Estimates for ideal, clean interfaces

Zn(0001) in contact with SrF₂(110); ML-estimated r²SCAN+rVV10 (remark: this method failed a lab check: a work of adhesion's change between two substrates); interfacial cleavage energy 0.37 J m-2
CuZn(110) in contact with Hf-terminated SrHfO₃(101); ML-estimated r²SCAN+rVV10 (remark: this method failed a lab check: a work of adhesion's change between two substrates); interfacial cleavage energy 1.12 J m-2
Y₄C₅(010)/PrCd(100) interface; ML-estimated r²SCAN+rVV10; work of separation (WoS) 2.35 J m-2
CuS(0001)/WO₃(001) interface; ML-estimated r²SCAN+rVV10 (remark: this method failed a lab check: work of separation); work of separation (WoS) 0.71 J m-2
Cs₂P₃(001)/BeF₂(101̄0) interface; ML-estimated r²SCAN+rVV10; work of separation (WoS) 0.55 J m-2
Au(001) in contact with MgB₂(101̄1); ML-estimated r²SCAN+rVV10 (remark: this method has passed no lab check, and failed one on pairs that react); interfacial cleavage energy 2.53 J m-2
ScSi(010)/MgTe(101̄0) interface; ML-estimated r²SCAN+rVV10 (remark: this method failed a lab check: work of separation); work of separation (WoS) 0.93 J m-2
NbC(100)/BeO(101̄0) interface; ML-estimated r²SCAN+rVV10 (remark: this method failed a lab check: work of separation); work of separation (WoS) 0.71 J m-2
TbZn(100)/ScNbO₄(010) interface; ML-estimated r²SCAN+rVV10 (remark: this method failed a lab check: work of separation); work of separation (WoS) 2.34 J m-2
TiN(001) in contact with corundum-structured Ga₂O₃(0001); ML-estimated r²SCAN+rVV10 (remark: this method failed a lab check: a work of adhesion's change between two substrates); interfacial cleavage energy 1.09 J m-2
HfSe₃(001)/GdTaO₄(001) interface; ML-estimated r²SCAN+rVV10; work of separation (WoS) 0.3 J m-2
LuMg(110)/Nd(0001) interface; ML-estimated r²SCAN+rVV10; work of separation (WoS) 1.89 J m-2
Ta₂Te₃(201̄)/Ag₃AsS₄(010) interface; ML-estimated r²SCAN+rVV10 (remark: this method failed a lab check: work of separation); work of separation (WoS) 0.29 J m-2
Pm-3m SrMg(100) on Pm-3m TbZn(111); ML-estimated r²SCAN+rVV10; work of separation (WoS) 1.74 J m-2
Mg(0001)/Rb₃AuO(100) interface; ML-estimated r²SCAN+rVV10 (remark: this method failed a lab check: work of separation); work of separation (WoS) 0.61 J m-2
Rh(111)/ZrTe₃(001) interface; ML-estimated r²SCAN+rVV10; work of separation (WoS) 1.83 J m-2